Within ML-DFT-r2SCAN, CaTaNi2Mg [I-4m2] is found to have a stiffness matrix element C44 of 38.0 GPa. Within ML-DFT-r2SCAN, Sc₃Rh₈Au [R3m, No. 160] is found to have a stiffness matrix element C44 of 69.3 GPa. Ho₂MgZn₃Si₄ [P4̄m2, No. 115] was studied in ML-DFT-r2SCAN, where its stiffness matrix element C44 equals 45.1 GPa. Ti₁₀Al₃Ni₄B₁₂W₆ [P1, No. 1] was studied in ML-DFT-r2SCAN, where its stiffness matrix element C44 equals 167.0 GPa. W₂MgCo₉ [P4/mmm, No. 123] was studied in ML-DFT-r2SCAN, where its stiffness matrix element C44 equals 156.9 GPa. Ra₂Zr₂O₅ [Imma, No. 74] was studied in ML-DFT-r2SCAN, where its stiffness matrix element C44 equals 67.1 GPa. Ca2ZrHfO6 [P-1] was studied in ML-r²SCAN+U, where its stiffness matrix element C44 equals 92.1 GPa. Zn₂IrSi [I4/mcm, No. 140] was studied in ML-DFT-r2SCAN, where its stiffness matrix element C44 equals 55.9 GPa. Within ML-DFT-r2SCAN, Ta₅CrZn₄ [P4/mmm, No. 123] is found to have a stiffness matrix element C44 of 100.0 GPa. Y3CoPt2ZnIn2 [Amm2] was studied in ML-DFT-r2SCAN, where its stiffness matrix element C44 equals 45.2 GPa. Ni₂Se₃O₈ [C2/c, No. 15] was studied in ML-r²SCAN+U, where its stiffness matrix element C44 equals 34.2 GPa. Ta₅Cr [P6₃/mmc, No. 194] was studied in ML-DFT-r2SCAN, where its stiffness matrix element C44 equals 81.0 GPa. Within ML-DFT-r2SCAN, SrHF [P4/nmm] is found to have a stiffness matrix element C44 of 31.7 GPa. Within ML-r²SCAN+rVV10, C₁₃F₉ClO₂ [P6₃/mmc, No. 194] is found to have a stiffness matrix element C44 of 6.8 GPa. C10H10Br2O2 [P-1] was studied in ML-r²SCAN+rVV10, where its stiffness matrix element C44 equals 8.3 GPa. Within ML-DFT-r2SCAN, LaMgAl [P6₃/mmc, No. 194] is found to have a stiffness matrix element C44 of 41.6 GPa. Cu4Si3Sn9 [Pm-3m] was studied in ML-DFT-r2SCAN, where its stiffness matrix element C44 equals 26.6 GPa. Within ML-DFT-r2SCAN, Mg2OSe [Pmmn] is found to have a stiffness matrix element C44 of 54.8 GPa. Within ML-DFT-r2SCAN, Bi₂Sb₄As₅Pd₇Au₃ [Pc, No. 7] is found to have a stiffness matrix element C44 of 29.3 GPa. Within ML-DFT-r2SCAN, ScCu₂Si₂ [I4/mmm, No. 139] is found to have a stiffness matrix element C44 of 87.0 GPa. Within ML-DFT-r2SCAN, Sr3LaBe24 [Cmmm] is found to have a stiffness matrix element C44 of 77.8 GPa. Fe2SnAs3 [R32] was studied in ML-r²SCAN+rVV10, where its stiffness matrix element C44 equals 44.3 GPa. Within ML-DFT-r2SCAN, SmP₂Ge₂ [P4/nmm, No. 129] is found to have a stiffness matrix element C44 of 28.3 GPa. SrLa₂InSn [I4mm, No. 107] was studied in ML-DFT-r2SCAN, where its stiffness matrix element C44 equals 21.0 GPa. Mg3Co2Si12Ir [C2/c] was studied in ML-DFT-r2SCAN, where its stiffness matrix element C44 equals 60.0 GPa. AuPO4 [I-4] was studied in ML-DFT-r2SCAN, where its stiffness matrix element C44 equals 31.0 GPa. Within ML-DFT-r2SCAN, BaCaF [R3̄m, No. 166] is found to have a stiffness matrix element C44 of 11.5 GPa. Within ML-DFT-r2SCAN, MoPd [Pnma, No. 62] is found to have a stiffness matrix element C44 of 92.0 GPa. Ca3LaPr2Mn6O15 [Pmn21] was studied in ML-r²SCAN+U, where its stiffness matrix element C44 equals 71.1 GPa. CaRh₄Al₈ [I4/mmm, No. 139] was studied in ML-DFT-r2SCAN, where its stiffness matrix element C44 equals 68.5 GPa. Within ML-r²SCAN+rVV10, Nb₃Sb₂AsF₃₀ [P2₁/c, No. 14] is found to have a stiffness matrix element C44 of 8.8 GPa. Within ML-DFT-r2SCAN, Hf₂CoZr₃ [P6₃/mmc, No. 194] is found to have a stiffness matrix element C44 of 42.3 GPa.